Task: estimate the ML-r2SCAN+rVV10 with HSE06 band edges result for a Sr2PdO3(001)/Si(100) junction, fit 2.
Answer: hole barrier from Sr2PdO3 into Si -0.94 eV

Q: What does ML-r²SCAN give for ZrNF (P2_1/m)?
A: The optical permittivity ε_opt is 5.57.

Q: What does ML-r2SCAN+rVV10 give for RbAuUSeS2 (Cmcm)?
A: The hole effective mass is 3.9 m₀.

Task: estimate the ML-r2SCAN+rVV10 result for Pt(111)/ZrOS(110) (remark: this method failed a lab check).
Answer: work of separation per unit area 1.75 J/m²

Q: What does ML-GGA-PBEsol give for Y8TiN6 (P-4m2)?
A: The room-temperature resistivity is 35.9 μΩ·cm.

Q: What does ML-r2SCAN+rVV10 with HSE06 band edges give for a Sb(0001)/PbF2(110) stack?
A: The Schottky barrier Φn is 2.80 eV.

Q: What does ML-r2SCAN+D3 give for amorphous Ge40Si24Se36 (remark: a learned potential made the glass)?
A: The estimated E_gap (excl. tail states) is 1.42 eV.

Q: What does an ML model of the study of adsorption in HSE06 (starting from r2SCAN's structures) give for the CaCo6Ni3Ag3(110) surface (Pbam)?
A: The E_ads(S) from HSE06 is -2.33 eV.